Surrogate-model predictions

At the ML-HSE06 level, a complex of a Lu_Hf substitution and a Mn atom occupying a Hf site in monoclinic HfO2 (remark: shallow levels aren't counted) shows a thermodynamic charge transition level (+1/0) from the valence band of 0.7 eV.

According to ML-HSE06, a complex of Sc on the C sublattice and Al substituting for Si at nearest-neighbour separation in 4H-SiC has a binding energy of the complex formed via Al_Si(-1) + Sc_C(+1) → Al_Si–Sc_C(0) of 1.04 eV.